Machine-learning estimates, not calculations

## Y₂C (10-14) [R-3m] on V₃Si (100) [Pm-3n]
surrogate r2SCAN+rVV10 results
work of separation: 2.6 J/m2

## Ti₂AlC (0001) [P6₃/mmc] on MgSe (100) [Fm-3m]
surrogate r2SCAN+rVV10 results
remark: this method failed a lab check: work of separation
work of separation: 2.13 J/m2

## Mg (0001) [P6₃/mmc] on CoAsS (120) [Pca2₁]
surrogate r2SCAN+rVV10 results
remark: this method failed a lab check: work of separation
work of separation: 1.38 J/m2

## PdGa (110) [P2₁3] on Re (10-11) [P6₃/mmc]
surrogate r2SCAN+rVV10 results
work of separation: 3.93 J/m2

## YN (100) [Fm-3m] on AlGaAs₂ (001) [P-4m2] [zincblende (100)]
surrogate r2SCAN+rVV10 results
work of separation: 1.07 J/m2

## LaS (100) [Fm-3m] on Re (0001) [P6₃/mmc]
surrogate r2SCAN+rVV10 results
work of separation: 2.06 J/m2

## I4/m Ti5Se4(100) on P6/mmm YCu5(11-21)
surrogate r2SCAN+rVV10 results
work of separation: 1.27 J/m2

## C (111) [Fd-3m] on Bi₂Te₃ (0001) [R-3m]
surrogate r2SCAN+rVV10 results
work of separation: 1.04 J/m2